Machine-learning estimates, not calculations

At the estimated r2SCAN+rVV10 level, an AlF3 (11-20)/AlGaAs2 (100) [zincblende (110)] stack shows a work of separation of 0.8 J/m².
According to estimated r2SCAN+rVV10, a TiW (111) [bcc (111)]/LaSn3 (111) stack has a work of separation of 2.6 J/m².
According to estimated r2SCAN+rVV10, a body-centered cubic W (110)/Sr2GeSe4 (010) stack (remark: this method failed a lab check: work of separation) has a work of separation of 1.7 J/m².
According to estimated r2SCAN+rVV10, a Ba2Bi2O5 (10-1)/Y2Si2O7 (110) stack has a work of separation of 0.9 J/m².
According to estimated r2SCAN+rVV10, a Li3N (10-10)/AlGaN2 (100) [wurtzite (11-20)] stack has a work of separation of 3.1 J/m².
At the estimated r2SCAN+rVV10 level, a monoclinic MoO2 (010)/Mo5Si3 (101) stack shows a work of separation of 2.5 J/m².
According to estimated r2SCAN+rVV10, a RbHoSe2 (0001)/SiO2 (101) (P41212) stack has a work of separation of 0.5 J/m².
According to estimated r2SCAN+rVV10, Rh(001) on Al-ended Ti2AlC(0001) (211 MAX structure) (remark: this method has passed no lab check, and failed one on pairs that react) has a work of separation of 5.7 J/m².
According to estimated r2SCAN+rVV10, an Ag2ZnSnS4 (001)/KF (100) stack has a work of separation of 0.4 J/m².
At the estimated r2SCAN+rVV10 level, a Fe (110)/CuAl2 (211) stack shows a work of separation of 4.1 J/m².
At the estimated r2SCAN+rVV10 level, a Ti5Si4 (001)/LiZn (100) stack shows a work of separation of 2.4 J/m².
At the estimated r2SCAN+rVV10 level, a CaTe (100)/SrF2 (110) stack shows a work of separation of 0.5 J/m².